Formula & Symmetry & Case & Functional & Remark & Acceptor ionization energy (0/1-) [eV] \\
\hline
orthorhombic BInO3 & Pnma & substitutional cobalt impurity at the boron site & ML-HSE06 & further charges may be stable & 2.40 \\
monoclinic HoSbO4 & P2/c & holmium self-interstitial & ML-HSE06 & further charges may be stable; 4f levels left out & 4.16 \\
rhombohedral CaMg3Ti4O12 & R32 & substitutional nitrogen impurity at the oxygen site & ML-r2SCAN with HSE06 band edges & further charges may be stable & 1.78 \\
tetragonal In5AgSe8 & P-42m & substitutional scandium impurity at the indium site & ML-r2SCAN+rVV10 with HSE06 band edges & further charges may be stable & 1.52 \\